A fitted model's guesses.

melt-quenched amorphous As-Si-Sb (14 at.% Si and 7 at.% Sb, balance As) / ML-HSE06 (remark: a learned potential made the glass) / estimated gap without tail states 1.72 eV
HoScSe3 [Pnma] / ML-r²SCAN / low-frequency dielectric constant 21.7